Task: estimate the ML-r²SCAN result for CaSiTeO6 (P1, #1).
Answer: bulk modulus 122 GPa

Q: What does ML-r2SCAN+rVV10 give for PSe3Cl (P21, #4)?
A: The bulk modulus is 12.1 GPa.

Q: What does ML-r2SCAN+rVV10 give for Zr2In7Sb7 (R3m, #160)?
A: The bulk modulus is 52 GPa.

Task: estimate the ML-r²SCAN result for Cu16Ho6Si7 (Fm-3m, #225).
Answer: bulk modulus 126 GPa

Q: What does ML-r²SCAN give for In4MnCaO8 (R3m, #160)?
A: The bulk modulus is 140 GPa.

Task: estimate the ML-r²SCAN result for Ce3ZnAl3Si2 (P-62m).
Answer: bulk modulus 73 GPa

Q: What does ML-r2SCAN+U give for Co(N2H5)2(SO4)2 (P-1)?
A: The bulk modulus is 43.8 GPa.

Q: What does ML-r2SCAN+rVV10 give for C8H8Br2N2O3 (Cc, #9)?
A: The bulk modulus is 14.6 GPa.

Task: estimate the ML-r²SCAN result for AuPtZr (Cmcm, #63).
Answer: bulk modulus 180 GPa

Q: What does ML-r²SCAN give for Fe7IrHo2B2 (R3m, #160)?
A: The bulk modulus is 154 GPa.

Task: estimate the ML-r²SCAN result for PtPdFe2Si2 (P4mm, #99).
Answer: bulk modulus 183 GPa

Task: estimate the ML-r²SCAN result for Co12HoLi3B8C6 (P3m1, #156).
Answer: bulk modulus 216 GPa

Q: What does ML-r2SCAN+rVV10 give for U2ScLiO4F8 (C2, #5)?
A: The bulk modulus is 45.6 GPa.

Q: What does ML-r²SCAN give for Au4Pt4Cu5In3V (C2/c, #15)?
A: The bulk modulus is 158 GPa.

Q: What does ML-r²SCAN give for AlAgZrSr (Amm2, #38)?
A: The bulk modulus is 54 GPa.

Task: estimate the ML-r2SCAN+U+rVV10 result for Na13PuBr3O8 (R-3).
Answer: bulk modulus 39.5 GPa

Task: estimate the ML-r²SCAN result for CrZr15O7Y17 (P1, #1).
Answer: bulk modulus 80 GPa

Q: What does ML-r²SCAN give for Ti6TlTe4N4 (P21/m, #11)?
A: The bulk modulus is 44.0 GPa.

Task: estimate the ML-r²SCAN result for TiPd4In3 (Im-3m).
Answer: bulk modulus 143 GPa

Task: estimate the ML-r²SCAN result for Ga2Fe (P-3m1, #164).
Answer: bulk modulus 101 GPa

Task: estimate the ML-r²SCAN result for InZn2La8 (C2/m, #12).
Answer: bulk modulus 33.9 GPa

Task: estimate the ML-r²SCAN result for NiScB3 (Cmcm, #63).
Answer: bulk modulus 224 GPa

Q: What does ML-r²SCAN give for Mn2GeSe4 olivine?
A: The bulk modulus is 50.4 GPa.

Task: estimate the ML-r²SCAN result for Rh2Pd2AlMgLi10 (R-3m, #166).
Answer: bulk modulus 49.3 GPa